Formula	Symmetry	Functional	Electron-phonon resistivity at 300 K [uOhm cm]
Ge7Hf10	P-31m	ML-DFT-r2SCAN	61
Ag5Li2Zr5	C2/m	ML-DFT-r2SCAN	75
TiTa3C4	Cmmm	ML-DFT-r2SCAN	17.7
AlAs2Ni9	P4/mmm	ML-DFT-r2SCAN	35.8
Sr3Co7	Cmmm	ML-PBEsol+SOC	43.9
BPd6Sr2	Fm-3m	ML-DFT-r2SCAN	9.4
Cu11SiY	I-42d	ML-DFT-r2SCAN	15.2
NiV2	I-43d	ML-DFT-r2SCAN	120
CuLi3P3	C2/m	ML-DFT-r2SCAN	32.6
Cu2Mg5Pd6Ru6Sn5	C2	ML-DFT-PBEsol	18.9
Ti3TaC3	Pm-3m	ML-DFT-r2SCAN	32.2
CTi	P4/nmm	ML-DFT-r2SCAN	15.6
Cd4N3Sn8Ti2	I222	ML-DFT-PBEsol	41.3
LiAgIrO4	Pm	ML-DFT-PBEsol	76
C3Cr2N10Sn3Ti17	P2_1/m	ML-DFT-r2SCAN	67
B2TiW	Amm2	ML-DFT-PBEsol	11.0
GaIrMnZn	F-43m	ML-DFT-r2SCAN	22.5
Sc5Ru19P12	P-62m	ML-DFT-r2SCAN	102
Be3Er6Sn2	P-3m1	ML-DFT-r2SCAN	108
AuZr3	Pm-3n	ML-DFT-r2SCAN	51
Al4Cu2Zr3	C2/m	ML-DFT-PBEsol	33.5
CaPPd3	P4/nmm	ML-DFT-r2SCAN	56
CoGeRhTi	I-4m2	ML-DFT-r2SCAN	35.4
BaPtCuGa	R3m	ML-DFT-r2SCAN	21.1
CdHf2	I4/mcm	ML-DFT-r2SCAN	54
H8Os3W	Cmc2_1	ML-DFT-r2SCAN	32.4
Al5Cu7Zr6	P4/mmm	ML-DFT-r2SCAN	54
C4MoSc3	R-3m	ML-DFT-PBEsol	53
Hf2Os8TaWY4	P4/mmm	ML-DFT-r2SCAN	8.9
Be2Si2Ti	I4/mmm	ML-DFT-r2SCAN	20.4
As5Sc6Se	C2/m	ML-DFT-r2SCAN	16.6
La2NbRu3Be12	P6/mmm	ML-DFT-r2SCAN	31.0